Learned estimates of DFT results for known or invented materials.

Calculations on Ta6VTe6Se4 in P-4m2 with ML-DFT (r2SCAN) yield an estimated energy band gap of 0.00 eV.

With ML-DFT (r2SCAN), we obtain for trigonal Ra₃Sc₂AmO₉ in No. 164 an estimated energy band gap of 0.44 eV.

With ML-r2SCAN+rVV10, we obtain for Sc3InHgBrCl8 in I4/mmm an estimated energy band gap of 0.00 eV.

With ML-DFT (r2SCAN), we obtain for monoclinic Ba₂Sr₃CaSc₂Cu in No. 12 an estimated energy band gap of 0.00 eV.